Approximate values from a learned model for materials that may not exist (not simulated directly).

When Fdd2 Ag2O3(010) on P-3m1 CaZn2P2(0001) is calculated with ML-r2SCAN+rVV10 (remark: this method failed a lab check), the work of separation is 3.18 J/m². We ran ML-r2SCAN+rVV10 on a cubic V₃Sb(111)/cubic LaPb₃(100) junction (remark: this method failed a lab check) and found that its work of separation is 2.66 J/m². When an antiperovskite Ti₃AlN(110)/orthorhombic SrV₂O₆(001) junction is calculated with ML-r2SCAN+rVV10 (remark: this method failed a lab check), the work of separation is 3.46 J/m². We ran ML-r2SCAN+rVV10 on a wolframite InNbO₄(010)/cubic BaS(100) junction (remark: this method failed a lab check) and found that its work of separation is 0.80 J/m². We ran ML-r2SCAN+rVV10 on P63/mmc ScTe(10-10) on C2/m As2Te3(201) (remark: this method failed a lab check) and found that its work of separation is 0.41 J/m². When a monoclinic CoGe(100)/rhombohedral Ti₅Al₂C₃(0001) junction is calculated with ML-r2SCAN+rVV10 (remark: this method failed a lab check), the work of separation is 4.46 J/m². When Fm-3m BaTe(100) on Pnma PtSi(011), fit 4 is calculated with ML-r2SCAN+rVV10 (remark: this method failed a lab check), the work of separation is 0.86 J/m². We ran ML-r2SCAN+rVV10 on a cubic SrMg(111)/pyrochlore La₂Zr₂O₇(110) junction (remark: this method failed a lab check) and found that its work of separation is 0.86 J/m². We ran ML-r2SCAN+rVV10 on Fm-3m Co2MnSi(111) on P3221 CaIr2P2(0001) (remark: this method failed a lab check) and found that its work of separation is 3.66 J/m². When a rhombohedral PdCoO₂(011̄2)/cubic BAs(111)A junction, coincidence cell 3 is calculated with ML-r2SCAN+rVV10 (remark: this method failed a lab check), the work of separation is 2.14 J/m². We ran ML-r2SCAN+rVV10 on Fddd Sc2S3(001) on 6H SiC(10-10) (remark: this method failed a lab check) and found that its work of separation is 1.79 J/m². When a monoclinic Pd₅B₂(201)/fcc Cu(100) junction, coincidence cell 3 is calculated with ML-r2SCAN+rVV10 (remark: this method failed a lab check), the work of separation is 3.23 J/m².